Estimated by a model fitted to DFT

Task: estimate the ML-estimated HSE06 result for one La atom in place of a host Al atom in the first coordination shell of the P-on-O substitution in alpha-Al2O3 [R-3c].
Answer: energy released by the reaction La_Al(0) + P_O(+3) → La_Al–P_O(+3) 1.96 eV

Q: What does estimated HSE06 give for Fe in place of one Hf atom next to a La_Hf substitution in monoclinic HfO2 [P21/c]?
A: The pair binding energy for a Fermi level at the host's own trapped hole's level is 0.38 eV.

Q: What does estimated HSE06 give for a vacant Se site beside an Ag_Zn substitution in zinc-blende ZnSe?
A: The binding energy (attraction positive) for Ag_Zn(-1) + v_Se(+2) → Ag_Zn–v_Se(+1) is 1.19 eV.

Task: estimate the estimated HSE06 result for the V_N defect and the Ba_Si substitutional defect on neighbouring sites in orthorhombic Si2N2O.
Answer: binding energy (attraction positive) for Ba_Si(-2) + v_N(-1) → Ba_Si–v_N(-3) 0.5 eV

Q: What does ML-HSE06 give for Li occupying one Ga site immediately neighbouring substitutional Sb on the Ga site in zinc-blende GaP [F-43m]?
A: The E_B (neutral) is 3.39 eV.

Q: What does ML-predicted HSE06 give for Hf occupying one Ga site next to one Ge atom in place of a host Ga atom in wurtzite GaN (remark: shallow levels aren't counted)?
A: The ε(+2/0) referenced to the valence band edge is 3.19 eV.

Task: estimate the estimated HSE06 result for S on C's site next to Zr on Si's site in 4H-SiC.
Answer: binding energy (positive if they attract) (S_C(0) + Zr_Si(0) → S_C–Zr_Si(0)) 1.26 eV

Task: estimate the ML-predicted HSE06 result for the Si vacancy next to interstitial K in α-quartz SiO2 (remark: shallow levels aren't counted).
Answer: position of the -1/-2 level above the VBM 4.85 eV

Task: estimate the estimated r2SCAN result for S_C bound to a nearest-neighbour C vacancy in TiC (rock-salt).
Answer: activation energy for migration 4.16 eV

Task: estimate the ML-predicted HSE06 result for a Sn_Zr substitution next to a Ti_Zr substitution in monoclinic ZrO2 (remark: shallow levels aren't counted).
Answer: location of ε(+1/0) above the valence band edge 0.45 eV